{"formula": "HfGe₂N₄", "sg": "Pbam", "case": "(Hf_Ge + Ge_Hf) defect complex, charge: 0", "xc": "ML-r²SCAN", "ΔE for site exchange of a nearby atom pair [eV]": 0.86}
{"formula": "BaSnCl₄F₁₆", "sg": "P422", "xc": "ML-r2SCAN+rVV10", "predicted band gap [eV]": 3.65}
{"formula": "CsTl₃Th₂Te₆ (0 0 1)", "sg": "C2/m", "xc": "ML-r2SCAN+rVV10", "ionization energy [eV]": 3.70}
{"formula": "Cs₃RbY₈O₁₄", "sg": "Pmm2", "xc": "ML-r²SCAN", "predicted band gap [eV]": 3.53}